Surrogate-model predictions

* β-gallium(III) oxide in C2/m, nearest-neighbor Lu_Ga–Ga_i pair: surrogate hybrid DFT (HSE06) binding energy Eb ((Lu_Ga–Ga_i)^• from Lu_Ga^× + Ga_i^•, positive = bound) 0.23 eV
* hexagonal La2O3 in P-3m1, Zn on La's site next to interstitial N: ML-estimated hybrid DFT (HSE06) binding energy Eb (Fermi level at the conduction band minimum, positive = bound) 0.13 eV
* wurtzite AlN in P63mc, interstitial N next to interstitial vanadium (V, which isn't a vacancy): ML-estimated hybrid DFT (HSE06) binding energy Eb ((N_i–vanadium_i)^•• from N_i^× + vanadium_i^••, positive = bound) 2.5 eV
* baddeleyite-type hafnia, nearest-neighbor P_O–Si_Hf pair: ML-estimated hybrid DFT (HSE06) binding energy Eb ((P_O–Si_Hf)^••••••• from P_O^••••••• + Si_Hf^×, positive = bound) 2.85 eV
* alpha-Al2O3 in R-3c, Na on Al's site next to W on Al's site: estimated hybrid DFT (HSE06) binding energy Eb ((Na_Al–W_Al)^× from Na_Al′′ + W_Al^••, positive = bound) 1.95 eV
* cubic aluminum arsenide, nearest-neighbor C_i–Cl_i pair: ML-estimated hybrid DFT (HSE06) binding energy Eb ((C_i–Cl_i)^× from C_i^× + Cl_i^×, positive = bound) 1.5 eV
* α-quartz silica in P3221, yttrium substitutional on silicon paired with vanadium in an interstitial position: surrogate hybrid DFT (HSE06) binding energy Eb (Fermi level at the conduction band minimum, positive = bound) -0.08 eV
* c-boron nitride, nearest-neighbor Al_B–Cl_i pair: estimated hybrid DFT (HSE06) binding energy Eb (Fermi level in the middle of the gap, positive = bound) 0.35 eV
* bixbyite indium(III) oxide in Ia-3, nearest-neighbor I_O–K_In pair: ML-predicted hybrid DFT (HSE06) binding energy Eb (Fermi level at the host's own trapped hole's level, positive = bound) 2.5 eV
* MgO in Fm-3m, vacancy of O next to a vacancy of O: ML-predicted hybrid DFT (HSE06) binding energy Eb ((V_O–V_O)^•••• from V_O^•• + V_O^••, positive = bound) -1.38 eV
* β-silicon nitride in P63/m, nearest-neighbor Ga_Si–Mn_i pair: estimated hybrid DFT (HSE06) binding energy Eb ((Ga_Si–Mn_i)^• from Ga_Si′ + Mn_i^••, positive = bound) 1.63 eV
* zinc blende gallium arsenide, nearest-neighbor Te_As–Cu_i pair: ML-predicted hybrid DFT (HSE06) binding energy Eb ((Te_As–Cu_i)^•• from Te_As^• + Cu_i^•, positive = bound) -0.26 eV
* α-beryllium oxide, nearest-neighbor P_Be–V_O pair: estimated hybrid DFT (HSE06) binding energy Eb ((P_Be–V_O)^× from P_Be^× + V_O^×, positive = bound) 2.78 eV
* 4H-silicon carbide, nearest-neighbor Sb_C–N_i pair: ML-estimated hybrid DFT (HSE06) binding energy Eb (neutral pair from neutral constituents, positive = bound) 1.63 eV
* α-quartz germania in P3121, nearest-neighbor Nb_Ge–Ti_Ge pair: surrogate hybrid DFT (HSE06) binding energy Eb (neutral pair from neutral constituents, positive = bound) 0.21 eV
* monoclinic zirconium dioxide, nearest-neighbor Te_O–Fe_i pair: ML-estimated hybrid DFT (HSE06) binding energy Eb ((Te_O–Fe_i)^× from Te_O^× + Fe_i^×, positive = bound) 0.51 eV
* cubic calcium fluoride in Fm-3m, nearest-neighbor Sc_Ca–C_i pair: estimated hybrid DFT (HSE06) binding energy Eb (Fermi level in the middle of the gap, positive = bound) 0.39 eV
* ZB indium phosphide, nearest-neighbor B_In–C_P pair: ML-estimated hybrid DFT (HSE06) binding energy Eb ((B_In–C_P)′ from B_In^× + C_P′, positive = bound) -0.23 eV
* zinc blende SiGe, nearest-neighbor S_Ge–O_i pair, ordered mixed crystal: surrogate hybrid DFT (HSE06) binding energy Eb ((S_Ge–O_i)^× from S_Ge^× + O_i^×, positive = bound) 0.71 eV
* diamond-cubic Ge in Fd-3m, Si on Ge's site next to interstitial K: ML-predicted hybrid DFT (HSE06) binding energy Eb ((Si_Ge–K_i)^• from Si_Ge^× + K_i^•, positive = bound) 0.03 eV
* wurtzite zinc oxide, nearest-neighbor Sn_Zn–Co_i pair: ML-estimated hybrid DFT (HSE06) binding energy Eb (Fermi level in the middle of the gap, positive = bound) -1.12 eV
* C-type yttria, nearest-neighbor F_i–Na_i pair: surrogate hybrid DFT (HSE06) binding energy Eb (Fermi level at the conduction band minimum, positive = bound) 0.11 eV
* monoclinic HZO in Pc, nearest-neighbor Be_Zr–V_O pair, ordered mixed crystal: ML-estimated hybrid DFT (HSE06) binding energy Eb ((Be_Zr–V_O)′′′′ from Be_Zr′′ + V_O′′, positive = bound) -0.26 eV
* monoclinic IGZO in P2/m, nearest-neighbor Cd_Ga–Zr_In pair, ordered mixed crystal: ML-hybrid DFT (HSE06) binding energy Eb (Fermi level at the valence band maximum, positive = bound) 0.05 eV
* rhombohedral LaAlO3 in R-3c, C on La's site next to F on O's site: ML-predicted hybrid DFT (HSE06) binding energy Eb (Fermi level at the conduction band minimum, positive = bound) 1.31 eV
* diamond cubic silicon in Fd-3m, nearest-neighbor Cu_i–Li_i pair: ML-hybrid DFT (HSE06) binding energy Eb (Fermi level in the middle of the gap, positive = bound) -0.23 eV
* rutile SnO2 in P42/mnm, Br on O's site next to Mg on Sn's site: ML-hybrid DFT (HSE06) binding energy Eb ((Br_O–Mg_Sn)^• from Br_O^• + Mg_Sn^×, positive = bound) 2.13 eV
* antiferrodistortive STO, nearest-neighbor Ga_Sr–Na_i pair: surrogate hybrid DFT (HSE06) binding energy Eb ((Ga_Sr–Na_i)^•• from Ga_Sr^• + Na_i^•, positive = bound) 0.27 eV
* cubic diamond (carbon), nearest-neighbor Sn_C–Cr_i pair: ML-hybrid DFT (HSE06) binding energy Eb ((Sn_C–Cr_i)′ from Sn_C^× + Cr_i′, positive = bound) 1.52 eV
* zircon-type hafnium silicate, nearest-neighbor Ge_Hf–Nb_Si pair: surrogate hybrid DFT (HSE06) binding energy Eb ((Ge_Hf–Nb_Si)^• from Ge_Hf^× + Nb_Si^•, positive = bound) 0.46 eV
* wurtzite gallium nitride, nearest-neighbor K_i–N_i pair: surrogate hybrid DFT (HSE06) binding energy Eb (Fermi level in the middle of the gap, positive = bound) 0.05 eV
* zinc-blende CdTe in F-43m, Zr on Cd's site next to interstitial H: surrogate hybrid DFT (HSE06) binding energy Eb ((Zr_Cd–H_i)^• from Zr_Cd^•• + H_i′, positive = bound) 1.14 eV